Machine-learning estimates for possibly hypothetical materials.

Calculations on the neutral nitrogen vacancy (V<sub>N</sub>) in orthorhombic Sr<sub>2</sub>BN<sub>2</sub>H (space group Pnma, no. 62) (N-rich) with ML-DFT-r2SCAN yield a formation energy of 4.01 eV.
Calculations on cubic Nb<sub>2</sub>CoSe<sub>6</sub> (space group I-43m, no. 217) with ML-r2SCAN+rVV10 yield a plasma frequency of 1.31 eV.
With ML-DFT-HSE06, we obtain for O on Br's site in MoOBr4 (space group I4) (remark: further charges may be stable) a transition level above valence band (+1/0) of 0.58 eV.
Calculations on triclinic C<sub>12</sub>H<sub>12</sub>CdN<sub>4</sub>O<sub>5</sub>S (space group P-1, no. 2) (temperature: 300) with ML-DFT-r2SCAN yield a mean lattice thermal conductivity with one isotope of each element at 300 K by the Boltzmann equation in r2SCAN of 1.29 W/(m K).
With ML-r2SCAN+rVV10 with HSE06 band edges, we obtain for the radium vacancy (V<sub>Ra</sub>) in trigonal RaSr<sub>2</sub>P<sub>2</sub> (space group P-3m1, no. 164) (in the growth that favours it most) (remark: further charges may be stable) a formation energy with Fermi level in mid gap of 2.37 eV.
With ML-r2SCAN+rVV10 with HSE06 band edges, we obtain for a PdCu<sub>3</sub>(111) contact to Na<sub>3</sub>PaF<sub>8</sub>(001) (remark: this method failed a lab check) an electron barrier of 2.38 eV.
Calculations on amorphous Bi69Ti31 oxynitride with 25% N with ML-r2SCAN+rVV10 (remark: a learned potential made the glass) yield a Young's modulus of 68 GPa.
Calculations on the InGaAs (37.5% In)/In<sub>0.8125</sub>Ga<sub>0.1875</sub>As<sub>0.1875</sub>P<sub>0.8125</sub> interface, coherently strained to (001)-oriented In<sub>0.875</sub>Al<sub>0.125</sub>As with ML-HSE06 + spin-orbit coupling (remark: this method failed a lab check) yield a hole barrier from the first layer into the second of 0.33 eV.
With ML-DFT-r2SCAN, we obtain for crystalline Ti3NbN4 on amorphous Al2O3 with 4.5 O/nm² between them (remark: a learned potential made the glass) a unrelaxed work of separation of 3.82 J/m².
With ML-r2SCAN+rVV10 with HSE06 band edges, we obtain for Ba(110)/In<sub>2</sub>O<sub>3</sub>(0001) (corundum structure) an electron barrier of -0.74 eV.
Calculations on a tellurium antisite on the calcium site (Te<sub>Ca</sub>) in tetragonal Ca<sub>3</sub>MgTe<sub>4</sub> (space group P4/mmm, no. 123) with ML-r2SCAN+rVV10 with HSE06 band edges (remark: further charges may be stable) yield a transition level above valence band (0/-1) of 1.34 eV.
Calculations on Bi3RhO6 (space group P21/m) with ML-DFT-r2SCAN yield an estimated band gap of 0.94 eV.
Calculations on TiFe4Cu (space group F-43m) with ML-DFT-r2SCAN yield a plasma frequency of 3.70 eV.
Calculations on the (102) surface of Be2CdZnSe4 (space group I-42m) (from the bulk band edges) with ML-r2SCAN+rVV10 yield an ionization energy of 5.97 eV.
Calculations on CuZn(110)/SiO<sub>2</sub>(0001) (quartz structure) with ML-r2SCAN+rVV10 (remark: this method failed a lab check) yield a work of separation of 0.27 J/m².
With ML-DFT-r2SCAN, we obtain for amorphous Si42Ta31Y18Ti9 oxide (remark: a learned potential made the glass) an estimated gap with tail states of 3.53 eV.